- B12Co38Sc50 glass: ML-r²SCAN (remark: a learned potential made the glass) formation energy -0.13 eV/atom
- amorphous Si91Zr9 oxynitride with 6% N: ML-r2SCAN+rVV10 (remark: a learned potential made the glass) formation energy -2.88 eV/atom
- Lu2O3-TiO2-Al2O3 glass (28.4 mol% Lu2O3 and 13.5 mol% Al2O3, balance TiO2): ML-r2SCAN+rVV10 (remark: a learned potential made the glass) formation energy -3.50 eV/atom
- amorphous In56Sr27Hf12Sn5 oxide: ML-r2SCAN+rVV10 (remark: a learned potential made the glass) formation energy -2.38 eV/atom
- Nb2O5-doped BaO glass (24.2 mol% Nb2O5): ML-r2SCAN+rVV10 (remark: a learned potential made the glass) formation energy -3.12 eV/atom
- Ge17S9Se74 glass: ML-r2SCAN+rVV10 (remark: a learned potential made the glass) formation energy -0.07 eV/atom
- Ge26Sb18Se35Te21 glass: ML-r2SCAN+rVV10 (remark: a learned potential made the glass) formation energy -0.08 eV/atom
- Ta2O5-HfO2-ZrO2-Al2O3 glass (33.6 mol% HfO2, 20.4 mol% ZrO2 and 9.5 mol% Al2O3, balance Ta2O5): ML-r2SCAN+rVV10 (remark: a learned potential made the glass) formation energy -3.29 eV/atom
- CaO-SnO2-Na2O-Al2O3 glass (22.1 mol% SnO2, 6.6 mol% Na2O and 3.9 mol% Al2O3, balance CaO): ML-r2SCAN+rVV10 (remark: a learned potential made the glass) formation energy -2.68 eV/atom
- HfO2-TeO2-Ta2O5 glass (36 mol% TeO2 and 12.4 mol% Ta2O5, balance HfO2): ML-r2SCAN+rVV10 (remark: a learned potential made the glass) formation energy -2.74 eV/atom
- amorphous La59Ta41 oxide: ML-r2SCAN+rVV10 (remark: a learned potential made the glass) formation energy -3.52 eV/atom
- amorphous Fe80B12P8: ML-r²SCAN (remark: a learned potential made the glass) formation energy -0.01 eV/atom
- S49Se19Si32 glass: ML-r2SCAN+rVV10 (remark: a learned potential made the glass) formation energy -0.54 eV/atom
- TeO2-TiO2-PbO glass (37 mol% TiO2 and 18 mol% PbO, balance TeO2): ML-r2SCAN+rVV10 (remark: a learned potential made the glass) formation energy -1.98 eV/atom
- As68S32 glass: ML-r2SCAN+rVV10 (remark: a learned potential made the glass) formation energy 0.03 eV/atom
- B49Co51 glass: ML-r²SCAN (remark: a learned potential made the glass) formation energy -0.08 eV/atom
- B2O3-HfO2-TiO2 glass (34.8 mol% TiO2 and 24.2 mol% B2O3, balance HfO2): ML-r2SCAN+rVV10 (remark: a learned potential made the glass) formation energy -3.16 eV/atom
- Cu31Zr69 glass: ML-r²SCAN (remark: a learned potential made the glass) formation energy 0.01 eV/atom
- amorphous Ti64Sr17Ba10Zr9 oxide: ML-r2SCAN+rVV10 (remark: a learned potential made the glass) formation energy -3.41 eV/atom
- ZnO-SnO2-MgO glass (35 mol% SnO2 and 24 mol% MgO, balance ZnO): ML-r2SCAN+rVV10 (remark: a learned potential made the glass) formation energy -1.93 eV/atom
- B7Ta21Zn72 glass: ML-r²SCAN (remark: a learned potential made the glass) formation energy 0.08 eV/atom
- amorphous Al38In25B25W12 oxide: ML-r2SCAN+rVV10 (remark: a learned potential made the glass) formation energy -2.53 eV/atom
- C27Co73 glass: ML-r²SCAN (remark: a learned potential made the glass) formation energy 0.28 eV/atom
- Co17Mo77N6 glass: ML-r²SCAN (remark: a learned potential made the glass) formation energy 0.23 eV/atom
- amorphous Al46Zr30B21La3 oxide: ML-r2SCAN+rVV10 (remark: a learned potential made the glass) formation energy -3.24 eV/atom
- Al12Mo48Nb6Ti34 glass: ML-r²SCAN (remark: a learned potential made the glass) formation energy 0.07 eV/atom
- As18Ge40Te42 glass: ML-r2SCAN+rVV10 (remark: a learned potential made the glass) formation energy 0.08 eV/atom
- Ge50In24Se11Te15 glass: ML-r2SCAN+rVV10 (remark: a learned potential made the glass) formation energy -0.05 eV/atom
- N0.3B0.29H0.27C0.14 glass (ρ = 1.959 g/cm³): ML-r2SCAN+rVV10 (remark: a learned potential made the glass) formation energy -0.53 eV/atom
- In0.54Zn0.32Sn0.14O1.41 glass: ML-r2SCAN+rVV10 (remark: a learned potential made the glass) formation energy -1.71 eV/atom
- Ge26Se60Te14 glass: ML-r2SCAN+rVV10 (remark: a learned potential made the glass) formation energy -0.13 eV/atom
- Al2O3/WO3/Li2O-doped SiO2 glass (13.4 mol% Al2O3, 8.1 mol% WO3 and 2.9 mol% Li2O): ML-r2SCAN+rVV10 (remark: a learned potential made the glass) formation energy -2.92 eV/atom